ML estimates for known or invented materials (not simulated directly).

orthorhombic YGe(010)/hexagonal MgTe(10-10) contact / ML-r2SCAN+rVV10 with HSE06 band edges (remark: this method failed a lab check) / E$_c$ − E$_F$ at the interface: 1.03 eV
cubic Pt(100)/cubic PtAs$_2$(100) contact / ML-r2SCAN+rVV10 with HSE06 band edges (remark: this method failed a lab check) / E$_c$ − E$_F$ at the interface: 0.30 eV
Pm-3m SmRh(110) on R-3m YOF(0001) / ML-r2SCAN+rVV10 with HSE06 band edges (remark: this method failed a lab check; 4f levels left out) / E$_c$ − E$_F$ at the interface: 1.81 eV
rhombohedral Bi(01-12)/tetragonal BPO$_4$(100) contact / ML-r2SCAN+rVV10 with HSE06 band edges (remark: this method failed a lab check) / E$_c$ − E$_F$ at the interface: 1.65 eV